Machine-learning estimates, not calculations

Fe2B(211) [I4/mcm] on a Sn(110) [I41/amd] substrate
functional: ML-predicted r2SCAN+rVV10
W_sep: 2.31 J/m^2

CuZn(110)–Si3N4(10−10) (α-silicon nitride structure) interface
functional: ML-predicted r2SCAN+rVV10
remark: this method failed its lab check
W_sep: 2.1 J/m^2

Pa-3 RuSe2(100) on P-4m2 AlInAs2(100) [zincblende (110)]
functional: ML-predicted r2SCAN+rVV10
W_sep: 1.15 J/m^2

Ni2Si(100) [Pnma] on a W(111) [Im-3m] substrate
functional: ML-predicted r2SCAN+rVV10
W_sep: 5.49 J/m^2

TaN(10-10) [P-6m2] on a BaZnO2(01-12) [P3121] substrate
functional: ML-predicted r2SCAN+rVV10
remark: this method failed a lab check: work of separation
W_sep: 1.39 J/m^2

I4/mcm W5Si3(110) on Fd-3m LaRu2(111)
functional: ML-predicted r2SCAN+rVV10
W_sep: 3.21 J/m^2

TbNiSb(100) [F-43m] on a BaS(100) [Fm-3m] substrate
functional: ML-predicted r2SCAN+rVV10
W_sep: 1.26 J/m^2

Ti3AlN(100) [Pm-3m] on a BiInO3(110) [Pna21] substrate
functional: ML-predicted r2SCAN+rVV10
remark: this method failed a lab check: work of separation
W_sep: 2.2 J/m^2

Ni3Ge(111) [Pm-3m] on a CuAl2(110) [I4/mcm] substrate
functional: ML-predicted r2SCAN+rVV10
W_sep: 3.81 J/m^2

Zr5Al3C(10-10) [P63/mcm] on a BAs(110) [F-43m] substrate
functional: ML-predicted r2SCAN+rVV10
remark: this method failed a lab check: work of separation
W_sep: 3.11 J/m^2

Pm-3m LaCd(100) on Fm-3m Cu(100)
functional: ML-predicted r2SCAN+rVV10
W_sep: 2.44 J/m^2

Cu3Al(021) [Pmmn] on a Mg(10-10) [P63/mmc] substrate
functional: ML-predicted r2SCAN+rVV10
W_sep: 2.02 J/m^2

ZrIr3(100) [Pm-3m] on a MgAg(111) [Pm-3m] substrate
functional: ML-predicted r2SCAN+rVV10
W_sep: 3.77 J/m^2

Pr(0001) [P63/mmc] on a Cs2TeBr6(111) [Fm-3m] substrate
functional: ML-predicted r2SCAN+rVV10
remark: this method failed a lab check: work of separation
W_sep: 1.62 J/m^2

Ba3MgNb2O9(0001) [P-3m1] on a NiPS3(001) [C2/m] substrate
functional: ML-predicted r2SCAN+rVV10
W_sep: 0.57 J/m^2

CoAl(110)–Na2O(111) (antifluorite type) interface
functional: ML-predicted r2SCAN+rVV10
remark: this method failed a lab check: a work of adhesion's change between two substrates
W_sep: 0.6 J/m^2